# Predictions of a model fitted to DFT for possibly hypothetical materials

P2O5 (space group P4_122) was studied in ML-HSE06, where its E_form equals -1.99 eV atom⁻¹.
Nb6NiB10W6 (space group P4mm) was studied in ML-r²SCAN, where its E_form equals -0.60 eV atom⁻¹.